Machine-learning estimates, not calculations

## zinc-blende GaAs, S_As-N_i pair
ML-estimated HSE06 results
fixed-charge binding energy for S_As(+1) + N_i(-1) → S_As–N_i(0): 0.88 eV

## GeO2, Pd interstitial in the +1 charge state, α-quartz
estimated r2SCAN results
migration barrier: 0.47 eV

## monoclinic HfO2, first-neighbour pair formed by Ti occupying one Hf site and Li substituting for Hf
ML-HSE06 results
remark: shallow levels aren't counted
energy of the -3/-4 transition above the valence band top: 4.62 eV

## 4H-SiC, nearest-neighbour pair of a single Co atom replacing Si and P at a site normally held by C
surrogate HSE06 results
energy gain upon Co_Si(+1) + P_C(+1) → Co_Si–P_C(+2): 0.13 eV

## Hf0.5Zr0.5O2 in hafnia's polar orthorhombic form, with Hf and Zr in alternate (001) planes, vacancy left by a missing Hf atom directly beside a single N interstitial
ML-HSE06 results
remark: shallow levels aren't counted
transition level below conduction band (+2/+1): 4.59 eV

## α-Al2O3 (R-3c), aluminum vacancy beside beryllium substituting for aluminum
surrogate HSE06 results
binding energy (positive if they attract) (Be_Al(0) + v_Al(0) → Be_Al–v_Al(0)): 1.04 eV

## Ge (Fd-3m), migration of interstitial Cd, diamond-cubic, charge +2
ML-estimated r2SCAN results
long-range migration barrier: 0.35 eV

## bixbyite Y2O3, Ge(i) carrying total charge +2
ML-estimated r2SCAN results
long-range migration barrier: 1.62 eV

## hexagonal GaN, Mn_Ga-O_i pair
estimated HSE06 results
remark: shallow levels aren't counted
transition level for +1/0 relative to the VBM: 0.79 eV

## orthorhombic Si2N2O, vacant O site immediately neighbouring Mg occupying one Si site
estimated HSE06 results
remark: shallow levels aren't counted
thermodynamic -1/-2 level above the valence band: 3.49 eV

## InGaZnO4 (P2/m), nearest-neighbor pair of interstitial oxygen and a Na_i interstitial, an ordered alloy
ML-estimated HSE06 results
remark: shallow levels aren't counted
ε(+2/+1) above the valence band maximum: 0.29 eV

## zinc-blende ZnTe, Ge(Zn) diffusing via V(Zn) in charge state 0
surrogate r2SCAN results
energy barrier for diffusion (excluding formation): 1.7 eV

## rutile TiO2, first-neighbour pair formed by an interstitial Be atom and substitutional Nb on the Ti site
ML-estimated HSE06 results
binding energy (positive if they attract) (between neutral defects): 0.04 eV

## bixbyite In2O3, Br_O-W_In complex
ML-predicted HSE06 results
neutral complex dissociation energy: -0.6 eV

## CuAu-I ordered InGaAs2, Re_Ga-Zr_Ga pair, an ordered alloy
ML-predicted HSE06 results
complex binding energy, Re_Ga(0) + Zr_Ga(+1) → Re_Ga–Zr_Ga(+1): 0.15 eV

## zinc-blende CdTe, 0 state of Co_i
ML-predicted r2SCAN results
hopping barrier for long-range diffusion: 0.34 eV

## zinc-blende InP, Al on In's site next to interstitial Cr
ML-predicted HSE06 results
binding energy (positive if they attract) (Al_In(0) + Cr_i(+1) → Al_In–Cr_i(+1)): 0.12 eV

## C (Fd-3m), complex of Mg replacing a C atom and a Na atom at an interstitial site
surrogate HSE06 results
binding energy evaluated at mid-gap: 3.17 eV

## α-quartz SiO2 (P3221), P_Si-C_i pair
ML-HSE06 results
complex binding energy for total charge -1: 3.65 eV

## Cu2O (Pn-3m), interstitial Ca, q = +2, cuprite
ML-predicted r2SCAN results
energy barrier for diffusion (excluding formation): 0.3 eV

## 2H-WS2 (P63/mmc), C on the S site next to a Co atom at an interstitial site
ML-predicted HSE06 results
remark: shallow levels aren't counted
transition level above valence band (+1/0): 0.11 eV

## wurtzite AlN, C interstitial, q = 0
ML-predicted r2SCAN results
kinetic barrier to long-range diffusion: 1.64 eV

## Si3N4, Te substituting N and migrating via a N vacancy carrying total charge +2, β-phase
ML-estimated r2SCAN results
migration barrier: 4.97 eV

## BAs, Ti_B + V_B complex in the -1 charge state, zinc-blende
surrogate r2SCAN results
migration barrier: 3.41 eV